Neither calculated nor measured, every value below is a machine-learned model's estimate of what the named method would find. Some random noise has been added.

System: W at an interstitial site and the Ga_Si substitutional defect side by side in silicon; functional: ML-HSE06; defect-pair binding energy (all species neutral, positive for attraction): 1.6 eV.
[ML-HSE06] The neutral-pair binding energy (positive when the pair is more stable than its separate neutral parts) for Na at a site normally held by Ge with B on the Ge sublattice as its nearest neighbour in SiGe, ordered as zinc blende (the real alloy is random) is about 0.7 eV.
Note that the ML-HSE06 neutral-pair binding energy for an interstitial Nb atom and a single Be atom replacing Ge side by side in SiGe is 2.1 eV.
Q: What is the ML-HSE06 pair dissociation energy (energy needed to split the neutral pair into isolated neutral defects) for the C_i defect and Ga on the Ge sublattice in adjacent positions in the Ge lattice? A: about 0.77 eV.
In the ML-HSE06 description of one Li atom in place of a host Si atom and an extra O atom between lattice sites in adjacent positions in the SiGe lattice, the pair dissociation energy (energy needed to split the neutral pair into isolated neutral defects) is 1.4 eV.
For the defect-defect binding energy of Hf substituting for Si and one Sc atom in place of a host Si atom side by side in SiGe, ordered as zinc blende (the real alloy is random) (remark: all defects neutral), ML-HSE06 yields 0.12 eV.
Going by ML-HSE06, the defect-pair binding energy for a defect pair in SiGe with Na at an interstitial site next to the Hf interstitial (remark: all defects neutral) should be about 0.50 eV.
